A fitted model's guesses for real and hypothetical materials:

ML-r2SCAN+U gives Li3GaFeCoF10 (Fmm2) a conduction-band effective mass of 5.1 m_e.
ML-r2SCAN meta-GGA predicts that Ta₂Co₂InAs (P3, trigonal) has a conduction-band effective mass of 1.43 m_e.
ML-r2SCAN meta-GGA gives AgRb₂PS₄ (Pmn2₁, orthorhombic) a conduction-band effective mass of 0.67 m_e.
ML-r2SCAN+U predicts that AgFeHf₂O₆ (C2/c, monoclinic) has a conduction-band effective mass of 22.1 m_e.
ML-r2SCAN+rVV10 gives Li2TcSeBr9Cl (P1) a conduction-band effective mass of 7.3 m_e.
ML-r2SCAN+U+rVV10 gives ZnMn₅F₁₂ (Pm, monoclinic) a conduction-band effective mass of 0.54 m_e.
ML-r2SCAN+rVV10 gives Cs₂TeS₂ (Cmc2₁, orthorhombic) a conduction-band effective mass of 0.64 m_e.
ML-r2SCAN meta-GGA predicts that RbSr₂AsI₂ (R3̄m, rhombohedral) has a conduction-band effective mass of 0.47 m_e.